Estimates for ideal, clean interfaces

fcc silver(111)/hexagonal magnesium(10-11) interface | ML-r²SCAN+rVV10 | work of separation 1.9 J/m²
fcc palladium(111)/cubic lithium sulfide (111) interface | ML-r²SCAN+rVV10 (remark: this method failed a lab check: work of separation) | work of separation 1.07 J/m²
R-3m Bi(0001) on P-31c Ti3O(0001) | ML-r²SCAN+rVV10 | work of separation 1.55 J/m²
tetragonal molybdenum dioxide (001)/Heusler Co2FeSi(111) interface | ML-r²SCAN+rVV10 | work of separation 3.16 J/m²
cubic titanium nitride (100)/tetragonal CdZnTe2(100) [zincblende (110)] interface | ML-r²SCAN+rVV10 (remark: this method failed a lab check: work of separation) | work of separation 0.46 J/m²
tetragonal dihafnium silicide (001)/cubic titanium nitride (100) interface | ML-r²SCAN+rVV10 | work of separation 3.43 J/m²
orthorhombic nickel germanide (101)/rhombohedral RbPrSe2(0001) interface | ML-r²SCAN+rVV10 (remark: this method failed a lab check: work of separation) | work of separation 0.48 J/m²
I-43m Ca4Al6O13(100) on Fm-3m CaS(100) | ML-r²SCAN+rVV10 | work of separation 0.84 J/m²